trigonal RhCo2O6 (P-31m) by ML-r2SCAN -> bulk modulus 208 GPa
K6LuHgCl11 (R3m), (11-20) surface by ML-r2SCAN -> ionization energy 6.11 eV
tetragonal SrCuZnGa2 (I-4m2) by ML-r2SCAN -> predicted band gap 0.00 eV
bilayer Lu2CCl2 by ML-r2SCAN+rVV10 (remark: this method failed a lab check) -> work of separation 0.236 J/m²